Estimated by a model fitted to DFT

surrogate r2SCAN+rVV10 gives the ruthenium diboride-structured RuB2(110)–Al3Sc(111) interface (remark: this method has passed no lab check, and failed one on pairs that react) an ideal work of separation (W_sep) of 3.29 J m⁻².

surrogate r2SCAN+rVV10 gives tetragonal NbP(001)/tetragonal Si3Ge(210) [diamond structure (310)] (remark: this method failed a lab check: work of separation) a separation work of 3.36 J m⁻².

surrogate r2SCAN+rVV10 predicts that cubic YZn(111)/trigonal HfSe2(0001) (remark: this method failed a lab check: work of separation) has a separation work of 1.53 J m⁻².

surrogate r2SCAN+rVV10 gives tetragonal HfH2(112)/tetragonal Sn(101) a separation work of 1.82 J m⁻².

surrogate r2SCAN+rVV10 gives tetragonal WSi2(001)/cubic RuGe(100) (remark: this method failed a lab check: work of separation) a separation work of 3.91 J m⁻².

surrogate r2SCAN+rVV10 gives Fm-3m Al(111) on Pna21 ZnGeN2(100) (remark: this method failed a lab check: work of separation) a separation work of 2.01 J m⁻².

surrogate r2SCAN+rVV10 gives cubic MgPd(100)/orthorhombic Nb2B3(111) a separation work of 3.28 J m⁻².

surrogate r2SCAN+rVV10 predicts that rhombohedral YOF(01-12)/rhombohedral YI3(0001) has a separation work of 0.26 J m⁻².